formula; space group; method; distance to the next conduction band of its spin [eV]
KFeSb; Pmn21; ML-r2SCAN+rVV10; 0.02
In₇OsPdCl₁₅ (indium osmium palladium chloride); Fddd, No. 70; ML-r2SCAN+rVV10; 0.04
Re2WS6; P321; ML-r2SCAN+U; 0.03
SrLa2CoS5; I4/mcm; ML-r2SCAN; 0.17
Sr₂PuCl₆ (strontium plutonium chloride); C2/m, No. 12; ML-r2SCAN+rVV10; 0.27
Gd₄FeOS₆; P6₃mc, No. 186; ML-r2SCAN; 0.04
RbCa₂SnRuS₆; C2/m, No. 12; ML-r2SCAN+rVV10; 0.67
K₂IrI₄Br₂; C2/m, No. 12; ML-r2SCAN+rVV10; 1.26
Cs₂Mn(CO₃)₂; C2/m, No. 12; ML-r2SCAN+U; 0.29
KGaIr₂O₈ (potassium gallium iridium oxide); Cc, No. 9; ML-r2SCAN+U; 0.04
LiV(HTaO₄)₂; P2₁2₁2, No. 18; ML-r2SCAN+U; 0.01
Mn₄CrBi₂F₁₈ (manganese chromium bismuth fluoride); Ibca, No. 73; ML-r2SCAN+U; 0.13
K₂Ni₂UTe₄ (potassium nickel uranium telluride); P-1, No. 2; ML-r2SCAN+rVV10; 0.08
C₂₈H₃₄Cl₄Fe₂N₄O₂; P1, No. 1; ML-r2SCAN+rVV10; 0.09
RbTlOsCl₆ (rubidium thallium osmium chloride); P312, No. 149; ML-r2SCAN+U+rVV10; 0.01
CeAs2O4F; Pbca; ML-r2SCAN+U; 0.01
PdV₃(PO₄)₄; Pm, No. 6; ML-r2SCAN+U; 0.14
ZnCrP2S7; C2; ML-r2SCAN+rVV10; 0.44
Y₆MnGe₂O₁₄; P1, No. 1; ML-r2SCAN; 0.86
Ca₄MnSe₄Te; Imm2, No. 44; ML-r2SCAN; 0.20
Ce₃(ScO₃)₂Cl₃; P6₃/m, No. 176; ML-r2SCAN+U; 0.01
K2Mn3F8; C2/m; ML-r2SCAN+U; 2.11
K₅MnTlFe₂Cl₁₄; P2₁/c, No. 14; ML-r2SCAN+U+rVV10; 0.01
MgBRu2I4O4F; P21; ML-r2SCAN; 0.01